ML-r²SCAN+rVV10 predicts that amorphous Si40Ti34La26 oxide (remark: a learned potential made the glass) has a tensile modulus of 83 GPa.